Pr2Y3Si4 [P2_1/c, no. 14]; ML-r²SCAN; ρ_calc: 4.93 g/cm^3